Machine-learning estimates for possibly hypothetical materials:

[ML-HSE06 + spin-orbit coupling] GaSb/In0.4375Al0.5625As0.25Sb0.75 on GaSb(001) (remark: this method failed a lab check): VBO (first layer − the second layer) = 0.30 eV